Surrogate-model predictions for materials that may not exist (not calculations)

Sb on Te's site in InGeTe3 in P-31m (in the growth that favours it most) was studied in ML-r2SCAN+rVV10 with HSE06 band edges (remark: further charges may be stable), where its formation energy with the Fermi level at midgap equals 0.96 eV.